Neural-network predictions (not simulated directly):

Task: estimate the ML-HSE06 result for Li<sub>3</sub>PSe<sub>3</sub> in C2/c.
Answer: predicted energy gap including spin-orbit interaction 2.61 eV

Q: What does ML-r²SCAN give for BiCoSe in P2<sub>1</sub>3?
A: The predicted energy gap including spin-orbit interaction is 0.33 eV.

Task: estimate the ML-HSE06 result for Cs<sub>5</sub>GeBi<sub>2</sub>P in Pnma.
Answer: predicted energy gap including spin-orbit interaction 0.91 eV

Task: estimate the ML-r²SCAN result for Sc<sub>3</sub>MoY<sub>2</sub>Sb<sub>4</sub> in P-4m2.
Answer: predicted energy gap including spin-orbit interaction 0.00 eV